Surrogate-model predictions

estimated r2SCAN+rVV10 gives hexagonal ZrB2(0001)/cubic Na(110) a work of separation of 1.98 J/m^2.